Surrogate-model predictions

| Crystal | Theory | Remark | Work of separation [J/m²] |
|---|---|---|---|
| Cmcm HfGe2(010) on R-3 Y6WO12(10-11) | ML-r2SCAN+rVV10 | this method failed a lab check: work of separation | 1.55 |